At the ML-r2SCAN level, the RbAs2F7(100) surface [C2/c] (from the bulk band edges) shows an EA of 1.72 eV.
At the ML-r2SCAN+rVV10 level, the ZnInAlSe4(100) surface [I-4] (from the bulk band edges) shows an EA of 4.79 eV.
According to ML-HSE06, the (010) surface of K2TiSi6O15 [Cc] (from the bulk band edges) has an EA of 2.69 eV.
According to ML-HSE06, the Sc2Mn2Mo4PbS12(110) surface [Pnma] (from the bulk band edges) has an EA of 3.91 eV.
At the ML-r2SCAN+rVV10 level, the CsDySiS4(210) surface [P2_12_12_1] (from the bulk band edges) (remark: 4f levels left out) shows an EA of 2.71 eV.
According to ML-r2SCAN, the Ag2ScBS4(102) surface [I-4] (from the bulk band edges) has an EA of 4.14 eV.
At the ML-r2SCAN level, the (0001) surface of CdZrO3 [R-3] (from the bulk band edges) shows an EA of 2.32 eV.
At the ML-r2SCAN level, the OsSbSe(010) surface [P2_1/c] (from the bulk band edges) shows an EA of 3.93 eV.
At the ML-HSE06 level, the Sr3Se2S(103) surface [Immm] (from the bulk band edges) shows an EA of 1.96 eV.
At the ML-r2SCAN+U level, the tetragonal Ba2CoSi2O7(100) surface (from the bulk band edges) shows an EA of 1.61 eV.
According to ML-HSE06, the GeP2Se6(2-1-13) surface [R3] (from the bulk band edges) has an EA of 5.12 eV.
At the ML-HSE06 level, the (100) surface plane of GaTeO2(NO3) [Pbcn] (from the bulk band edges) shows an EA of 3.96 eV.
According to ML-r2SCAN+U, the W(BiO4)F(110) surface [C2/c] (from the bulk band edges) has an EA of 3.68 eV.
According to ML-HSE06, the LiCoSiS4(110) surface [Imma] (from the bulk band edges) has an EA of 4.51 eV.
According to ML-HSE06, the Ba5CaTe6(010) surface [C2/m] (from the bulk band edges) has an EA of 2.51 eV.
At the ML-r2SCAN+rVV10 level, the Zn2NiHg2S5(100) surface [I-4m2] (from the bulk band edges) shows an EA of 5.17 eV.
At the ML-HSE06 level, the Sr2ZnO3(001) surface [C2/c] (from the bulk band edges) shows an EA of 1.08 eV.
According to ML-r2SCAN+rVV10, the (001) surface of P4SeSO4 [P-1] (from the bulk band edges) has an EA of 3.52 eV.
According to ML-r2SCAN, the (001) surface of ScHg2MoPO8 [Cmcm] (from the bulk band edges) has an EA of 4.87 eV.
At the ML-r2SCAN+U level, the (010) surface of La4Ge5Si4O22 [C2/m] (from the bulk band edges) shows an EA of 2.11 eV.
At the ML-r2SCAN level, the cesium dihydrogen arsenate(110) surface [Fdd2] (from the bulk band edges) shows an EA of 1.98 eV.
At the ML-HSE06 level, the silver arsenate(10-10) surface [P-6] (from the bulk band edges) shows an EA of 5.18 eV.
According to ML-HSE06, the (101) surface of ZrSnTe3 [Pnma] (from the bulk band edges) has an EA of 4.07 eV.
According to ML-r2SCAN+U, the Zr15Ta2BiO36(11-20) surface [P3m1] (from the bulk band edges) has an EA of 3.37 eV.